ML estimates for real and hypothetical materials

[ML-r²SCAN] AlFeWO6 in P61: shear sound velocity = 4.0 km s⁻¹
[ML-r²SCAN] NiW7 in P4/mmm: reflectivity at 633 nm = 59 %
[ML-r2SCAN with HSE06 band edges] barium holmium tantalate in I4/m, missing Ba atom (v_Ba), in the growth that favours it most (remark: further charges may be stable): formation energy at the VBM for charge state +1 = 3.3 eV
[ML-r2SCAN+rVV10] Pn-3m Ag2O(110) on P-3m1 AgScSe2(10-10): interface dipole = -0.8 eV
[ML-HSE06] NaPr3GeO7 in P63, (11-20) surface, from the bulk band edges (remark: 4f levels left out): electron affinity χ = 0.6 eV
[ML-r²SCAN] Ni3AuHf6 in R-3m: R at the reflectance dip = 46 %
[ML-r²SCAN] Rb2PtTeO5 in Cmcm: magnetic moment per atom = 0.00 Bohr magnetons per atom
[ML-r²SCAN] Mg3AsN in R-3c: highest zone-center longitudinal optical phonon frequency = 599 cm-1